Estimates, from a fitted model

# ML-estimated electron affinity [electronvolts]; ML-estimated dielectric constant
As<sub>5</sub>Cd<sub>4</sub>Na<sub>7</sub>, 2.8 16.6
AlCd<sub>2</sub>O<sub>6</sub>P, 3.9 10.9
Br<sub>3</sub>CEu<sub>2</sub>LiN<sub>2</sub>, 2.9 8.0
Zn<sub>1.1</sub>Sn<sub>0.9</sub>C<sub>2</sub>, 3.8 15.0
BiBr<sub>3</sub>CdI<sub>2</sub>, 4.0 12.6
Br<sub>3</sub>RbSn, 3.3 22.1
Se<sub>9</sub>Tl<sub>2</sub>Zr<sub>2</sub>, 4.1 26.4
CsPd, 1.5 10.9